Machine-learning estimates for materials that may not exist:

Calculations on bilayer AcS2Ge with ML-r²SCAN+rVV10 (remark: this method failed a lab check) yield a work of separation of 0.360 J m-2.

Calculations on BL AgAlP₂Se₆ with ML-r²SCAN+rVV10 (remark: this method failed a lab check) yield a work of separation of 0.257 J m-2.

Calculations on BL CrCuP₂Se₆ with ML-r²SCAN+rVV10 (remark: this method failed a lab check) yield a work of separation of 0.274 J m-2.

With ML-r²SCAN+rVV10, we obtain for BL AgAuP₂Se₆ (remark: this method failed a lab check) a work of separation of 0.276 J m-2.

With ML-r²SCAN+rVV10, we obtain for BL Cu₃Te₂O₆Br₂ (remark: this method failed a lab check) a work of separation of 0.272 J m-2.

With ML-r²SCAN+rVV10, we obtain for bilayer NiSiTe3 (remark: this method failed a lab check) a work of separation of 0.319 J m-2.

Calculations on BL Nb₃SeCl₇ with ML-r²SCAN+rVV10 (remark: this method failed a lab check) yield a work of separation of 0.240 J m-2.

Calculations on BL SiP with ML-r²SCAN+rVV10 (remark: this method failed a lab check) yield a work of separation of 0.255 J m-2.

With ML-r²SCAN+rVV10, we obtain for bilayer SnI2 (remark: this method failed a lab check) a work of separation of 0.186 J m-2.

With ML-r²SCAN+rVV10, we obtain for BL TaSe₄Cl (remark: this method failed a lab check) a work of separation of 0.282 J m-2.

Calculations on BL LaGeCl with ML-r²SCAN+rVV10 (remark: this method failed a lab check) yield a work of separation of 0.292 J m-2.

With ML-r²SCAN+rVV10, we obtain for BL VOBr₂ (remark: this method failed a lab check) a work of separation of 0.235 J m-2.

With ML-r²SCAN+rVV10, we obtain for BL MnI₂ (remark: this method failed a lab check) a work of separation of 0.198 J m-2.

Calculations on BL TcPS₃ with ML-r²SCAN+rVV10 (remark: this method failed a lab check) yield a work of separation of 0.293 J m-2.

Calculations on BL Cu₃Se₂O₆Br₂ with ML-r²SCAN+rVV10 (remark: this method failed a lab check) yield a work of separation of 0.257 J m-2.

Calculations on bilayer GeNCl with ML-r²SCAN+rVV10 (remark: this method failed a lab check) yield a work of separation of 0.210 J m-2.

With ML-r²SCAN+rVV10, we obtain for BL VS₂Cl₂ (remark: this method failed a lab check) a work of separation of 0.223 J m-2.

With ML-r²SCAN+rVV10, we obtain for bilayer AuSBr (remark: this method failed a lab check) a work of separation of 0.250 J m-2.

Calculations on BL FrHg₅Cl₁₁ with ML-r²SCAN+rVV10 (remark: this method failed a lab check) yield a work of separation of 0.378 J m-2.

With ML-r²SCAN+rVV10, we obtain for BL FePS₃ (remark: this method failed a lab check) a work of separation of 0.269 J m-2.

With ML-r²SCAN+rVV10, we obtain for BL CaTeSe₃ (remark: this method failed a lab check) a work of separation of 0.298 J m-2.

With ML-r²SCAN+rVV10, we obtain for BL TaReSe₅ (remark: this method failed a lab check) a work of separation of 0.344 J m-2.

With ML-r²SCAN+rVV10, we obtain for BL As₂SO₆ (remark: this method failed a lab check) a work of separation of 0.315 J m-2.

Calculations on BL AgClBr with ML-r²SCAN+rVV10 (remark: this method failed a lab check) yield a work of separation of 0.238 J m-2.

Calculations on BL Nb₃Cl₈ with ML-r²SCAN+rVV10 (remark: this method failed a lab check) yield a work of separation of 0.232 J m-2.

With ML-r²SCAN+rVV10, we obtain for BL Cr₃S₄ (remark: this method failed a lab check) a work of separation of 0.366 J m-2.

With ML-r²SCAN+rVV10, we obtain for BL NbAl₄ (remark: this method failed a lab check) a work of separation of 0.385 J m-2.

Calculations on bilayer Al2Te3 with ML-r²SCAN+rVV10 (remark: this method failed a lab check) yield a work of separation of 0.221 J m-2.

With ML-r²SCAN+rVV10, we obtain for BL YAgP₂Se₆ (remark: this method failed a lab check) a work of separation of 0.249 J m-2.

With ML-r²SCAN+rVV10, we obtain for bilayer Na2PdTe2Se6(H2Se)2 (remark: this method failed a lab check) a work of separation of 0.323 J m-2.

Calculations on bilayer MoNBr3 with ML-r²SCAN+rVV10 (remark: this method failed a lab check) yield a work of separation of 0.184 J m-2.

Calculations on BL NbCl₃ with ML-r²SCAN+rVV10 (remark: this method failed a lab check) yield a work of separation of 0.208 J m-2.